Estimated by a model fitted to DFT

With ML-r²SCAN+rVV10, we obtain for bcc Mo(100) on a tetragonal BAsO4(100) substrate (remark: this method failed a lab check: work of separation) a work of separation of 2.94 J/m2.
Calculations on Pm-3m HfIr3(100) on Fd-3m ZrMo2(110) with ML-r²SCAN+rVV10 yield a work of separation of 5.99 J/m2.